# Predictions of a model fitted to DFT for real and hypothetical materials (not first-principles results)

We ran ML-r2SCAN+D3 on GaGeSeS glass (atomic ratio Ga:Ge:Se:S = 8:6:61:25) (remark: a learned potential made the glass) and found that its predicted gap without tail states is 1.56 eV. We ran ML-HSE06 on amorphous Al52Si41Ti7 oxynitride with 30% N (remark: a learned potential made the glass) and found that its predicted gap with tail states is 3.43 eV. When Si–Ta–Sc–O–N glass (26.7 at.% Si, 7.5 at.% Ta, 1.4 at.% Sc, 44.4 at.% O and 19.9 at.% N) is calculated with ML-r2SCAN (remark: a learned potential made the glass), the predicted gap with tail states is 2.51 eV. We ran ML-HSE06 on amorphous As25Si13S62 (remark: a learned potential made the glass) and found that its predicted gap without tail states is 3.05 eV. When Mg–Al–Si–Ti–O glass (33.6 at.% Mg, 9.2 at.% Al, 1.8 at.% Si, 1.4 at.% Ti and 53.9 at.% O) is calculated with ML-r2SCAN (remark: a learned potential made the glass), the predicted gap with tail states is 3.50 eV. We ran ML-r2SCAN on Si–Y–O–N glass (25.5 at.% Si, 13.7 at.% Y, 38.9 at.% O and 21.9 at.% N) (remark: a learned potential made the glass) and found that its predicted gap with tail states is 3.57 eV. We ran ML-r2SCAN+D3 on amorphous As23S77 (remark: a learned potential made the glass) and found that its predicted gap without tail states is 2.20 eV. When Te–Sr–O–N glass (35.9 at.% Te, 1.9 at.% Sr, 39.2 at.% O and 23 at.% N) is calculated with ML-HSE06 (remark: a learned potential made the glass), the predicted gap with tail states is 2.54 eV. We ran ML-r2SCAN on Si–Y–Ti–O glass (13.7 at.% Si, 10.9 at.% Y, 10.5 at.% Ti and 64.9 at.% O) (remark: a learned potential made the glass) and found that its predicted gap with tail states is 3.33 eV. We ran ML-r2SCAN on Si–Sr–Mg–O glass (24 at.% Si, 8.7 at.% Sr, 5.3 at.% Mg and 62 at.% O) (remark: a learned potential made the glass) and found that its predicted gap with tail states is 4.37 eV. We ran ML-HSE06 on Ta–Si–Y–O glass (21 at.% Ta, 6.1 at.% Si, 3.3 at.% Y and 69.6 at.% O) (remark: a learned potential made the glass) and found that its predicted gap with tail states is 4.78 eV. We ran ML-HSE06 on amorphous Ge31Ga24Si6S39 (remark: a learned potential made the glass) and found that its predicted gap without tail states is 2.03 eV. When SbS glass (atomic ratio Sb:S = 28:72) is calculated with ML-HSE06 (remark: a learned potential made the glass), the predicted gap without tail states is 1.93 eV. We ran ML-r2SCAN on Si–Y–Sc–O–N glass (28.5 at.% Si, 6.5 at.% Y, 3 at.% Sc, 43.4 at.% O and 18.6 at.% N) (remark: a learned potential made the glass) and found that its predicted gap with tail states is 3.49 eV. We ran ML-r2SCAN on Sc–Ta–Si–O–N glass (15.2 at.% Sc, 13.4 at.% Ta, 7.6 at.% Si, 47.8 at.% O and 15.9 at.% N) (remark: a learned potential made the glass) and found that its predicted gap with tail states is 2.92 eV. We ran ML-r2SCAN on Si–Ti–O–N glass (31.9 at.% Si, 2.8 at.% Ti, 57.5 at.% O and 7.8 at.% N) (remark: a learned potential made the glass) and found that its predicted gap with tail states is 2.58 eV. When amorphous Al46Si43Ti11 oxynitride with 32% N is calculated with ML-r2SCAN (remark: a learned potential made the glass), the predicted gap with tail states is 2.16 eV. When Si–Y–Mg–O glass (17.7 at.% Si, 10.8 at.% Y, 10 at.% Mg and 61.5 at.% O) is calculated with ML-HSE06 (remark: a learned potential made the glass), the predicted gap with tail states is 5.59 eV. We ran ML-r2SCAN+D3 on SiTeSe glass (atomic ratio Si:Te:Se = 22:18:60) (remark: a learned potential made the glass) and found that its predicted gap without tail states is 1.66 eV. When Mg–Al–Si–Sr–O glass (30.7 at.% Mg, 6.9 at.% Al, 5 at.% Si, 3.2 at.% Sr and 54.2 at.% O) is calculated with ML-HSE06 (remark: a learned potential made the glass), the predicted gap with tail states is 4.71 eV. When amorphous Se oxide is calculated with ML-HSE06 (remark: a learned potential made the glass), the predicted gap with tail states is 4.14 eV. We ran ML-HSE06 on amorphous Si30Sb3S67 (remark: a learned potential made the glass) and found that its predicted gap without tail states is 3.51 eV. When GaGeSe glass (atomic ratio Ga:Ge:Se = 8:26:66) is calculated with ML-r2SCAN+D3 (remark: a learned potential made the glass), the predicted gap without tail states is 1.63 eV. We ran ML-r2SCAN+D3 on GeSbTeSe glass (atomic ratio Ge:Sb:Te:Se = 9:17:12:62) (remark: a learned potential made the glass) and found that its predicted gap without tail states is 1.29 eV.